Approximate values from a learned model (not simulated directly)

| Crystal | Space group | System | Functional | Remark | Result |
|---|---|---|---|---|---|
| NiPdF4 | I41/a | - | ML-r2SCAN+U | - | spacing between the uppermost valence band and the next one of like spin 0.027 eV |
| hexagonal Sc3Cu4Ge2 | P-62m, #189 | - | ML-r²SCAN | - | vibrational free energy F_vib at T = 200 K 11.0 meV/atom |
| orthorhombic MgZrSb | Fmmm, #69 | - | ML-r²SCAN | - | R_min at the reflectivity dip 41.2 % |
| trigonal SrVSeO6 | P-31c, #163 | - | ML-r2SCAN shifted to the HSE06 gap | - | index of refraction along c at a wavelength of 589 nm 1.87 |
| orthorhombic Si3Ir4Au2N3O12 | Cmc21, #36 | - | ML-r²SCAN | - | E(lowest non-FM order) − E(FM) -1 meV per magnetic atom |
| triclinic Tl5Nb2Se4O9 | P-1, #2 | - | ML-r2SCAN+rVV10 shifted to the HSE06 gap | - | direct absorption edge (α = 10 μm⁻¹) 2.39 eV |
| trigonal MgMn2Cl6 | P-31m, #162 | - | ML-r2SCAN+U+rVV10 shifted to the HSE06 gap | - | n at 589 nm 1.81 |
| trigonal Sc2BiSe | P-3m1, #164 | - | ML-r2SCAN+rVV10 | - | Poisson's ratio σ 0.257 |
| tetragonal PtHfO4 | I41md, #109 | - | ML-r²SCAN | - | m_n* parallel to the (001) plane 1.00 mₑ |
| cubic Gd3In23Ir3 | Fm-3m, #225 | - | ML-r2SCAN+rVV10 | - | magnetic moment 0.001 μB/atom |
| orthorhombic Sm6VGa20Pt | Pmmm, #47 | - | ML-r²SCAN | - | 450 nm reflectance 58.7 % |
| orthorhombic MgGaCu2Pt12 | Cmmm, #65 | - | ML-r²SCAN | - | B/G 2.98 |
| tetragonal La29Cr7FeC30 | I-4m2, #119 | - | ML-r²SCAN | - | Young modulus 111 GPa |
| monoclinic K2Sr5CdTe2Se6 | P2/m, #10 | at T = 300 K | ML-r²SCAN | - | frequency below which phonons contribute 50% of κ_L 39.9 cm⁻¹ |
| C2/m TaAs2(100) on Pm-3m BaSnO3(110), fit 2 | - | - | ML-r2SCAN+rVV10 with HSE06 band edges | this method failed a lab check | Schottky barrier Φ_p 3.12 eV |
| rhombohedral Sc3Pd7Al2 | R-3m, #166 | - | ML-r²SCAN | - | bare conduction-electron plasma energy E_p 3.82 eV |
| tetragonal TaNb2VN | P4/mmm, #123 | - | ML-r²SCAN | - | cell volume per atom 14.6 Å³ per atom |
| tetragonal BaMg2Hf2O7 | I4/mmm, #139 | - | ML-r²SCAN | - | B/G 1.61 |
| monoclinic Ag2HfF6 | P21/c, #14 | - | ML-r²SCAN | - | splitting of the top two valence bands 0.000 eV |
| RbAgCu2Cl4 | I222 | - | ML-r2SCAN+rVV10 shifted to the HSE06 gap | - | n at 589 nm 1.85 |
| trigonal AlBiB4SbN5 | P3, #143 | - | ML-r²SCAN | - | electron density-of-states effective mass 1.33 mₑ |
| triclinic Ba3SrAs2O9 | P-1, #2 | - | ML-HSE | - | n_max − n_min 0.022 |
| Li2PtSn | F-43m | - | ML-r²SCAN | - | lowest-energy plasmon 4.1 eV |
| Ba3Ir2Al9 | Immm | - | ML-r²SCAN | - | elastic constant C11 114 GPa |